Estimated by a model fitted to DFT

SiC (P63mc), vacancy-mediated Na diffusion, 4H, on C's site, paired with a vacancy of C, charge +1 by ML-predicted r2SCAN => migration enthalpy 4.99 eV
polar orthorhombic HfO2, complex of Li substituting for Hf and a Si atom occupying a Hf site by estimated HSE06 => binding energy at E_F = the conduction band's bottom -0.34 eV